Estimated by a model fitted to DFT

| crystal | functional | remark | result |
|---|---|---|---|
| Pm-3m CsHgF3(110) on P-3m1 Ho2O2Se(01-11) | surrogate r²SCAN+rVV10 | - | work of separation (WoS) 1.16 J m⁻² |
| rhombohedral Y2C (0001)/trigonal La2O3 (0001) | surrogate r²SCAN+rVV10 | this method failed a lab check: work of separation | work of separation (WoS) 1.25 J m⁻² |
| P63/mmc CrSb(10-10) on R-3m Cs2O(0001) | surrogate r²SCAN+rVV10 | this method failed a lab check: work of separation | work of separation (WoS) 0.47 J m⁻² |
| Chevrel-phase Mo3Te4 (01-12)/cubic V3Sn (100) | surrogate r²SCAN+rVV10 | - | work of separation (WoS) 1.84 J m⁻² |
| hexagonal Zr5Si3 (0001)/α-Ti3AlC2 (0001) | surrogate r²SCAN+rVV10 | - | work of separation (WoS) 3.95 J m⁻² |
| rhombohedral Bi2Te2Se (0001)/tetragonal Ba4As2O (001) | surrogate r²SCAN+rVV10 | - | work of separation (WoS) 0.51 J m⁻² |
| orthorhombic CuTe (001)/cubic LaN (100) | surrogate r²SCAN+rVV10 | this method failed a lab check: work of separation | work of separation (WoS) 0.66 J m⁻² |
| rhombohedral BaSnF6 (11-20)/trigonal SnS2 (0001) | surrogate r²SCAN+rVV10 | - | work of separation (WoS) 0.2 J m⁻² |
| Pnma Ca2Si(001) on Pnma GeSe(100) | surrogate r²SCAN+rVV10 | - | work of separation (WoS) 1.2 J m⁻² |
| face-centered cubic Th (100)/trigonal La2O3 (0001) | surrogate r²SCAN+rVV10 | this method failed a lab check: work of separation | work of separation (WoS) 1.54 J m⁻² |
| 413 MAX phase AlTi4N3 (0001)/rhombohedral NaRhO2 (10-14) | surrogate r²SCAN+rVV10 | this method failed a lab check: work of separation | work of separation (WoS) 4.14 J m⁻² |
| Sb (0001) on TiC (110) | surrogate r²SCAN+rVV10 | this method has passed no lab check, and failed one on pairs that react | interfacial cleavage energy 1.64 J m⁻² |
| P63/mmc Co(10-11) on Pm-3m ZrRh3(100) | surrogate r²SCAN+rVV10 | - | work of separation (WoS) 4.2 J m⁻² |
| Zr (0001) on KMgF3 (110) | surrogate r²SCAN+rVV10 | this method failed a lab check: a work of adhesion's change between two substrates | interfacial cleavage energy 0.96 J m⁻² |
| TiN (001) on CaCO3 (10−14) | surrogate r²SCAN+rVV10 | this method failed a lab check: a work of adhesion's change between two substrates | interfacial cleavage energy 0.77 J m⁻² |
| trigonal GaPO4 (10-12)/mullite-type Bi2Al4O9 (100) | surrogate r²SCAN+rVV10 | - | work of separation (WoS) 0.57 J m⁻² |
| CsCl-type YbPd (111)/orthorhombic Cu2SnTe3 (101) | surrogate r²SCAN+rVV10 | - | work of separation (WoS) 1.95 J m⁻² |
| tetragonal Hf3Si2 (100)/tetragonal MoO2 (100) | surrogate r²SCAN+rVV10 | - | work of separation (WoS) 2.99 J m⁻² |
| pyroxene-type BiGaO3 (001)/orthorhombic TcP3 (100) | surrogate r²SCAN+rVV10 | - | work of separation (WoS) 1.1 J m⁻² |
| Fd-3m LaRh2(100) on Im-3m K(111) | surrogate r²SCAN+rVV10 | - | work of separation (WoS) 0.99 J m⁻² |
| cubic YSe (100)/A15 W (100) | surrogate r²SCAN+rVV10 | - | work of separation (WoS) 2.19 J m⁻² |
| P4/mmm MnPd(110) on F-43m AlAs(110) | surrogate r²SCAN+rVV10 | this method failed a lab check: work of separation | work of separation (WoS) 1.92 J m⁻² |
| Fm-3m Cu(111) on P-3m1 HfTe2(0001) | surrogate r²SCAN+rVV10 | - | work of separation (WoS) 1.05 J m⁻² |
| cubic YZn (100)/CuAu-I-type MnPt (001) | surrogate r²SCAN+rVV10 | - | work of separation (WoS) 3.4 J m⁻² |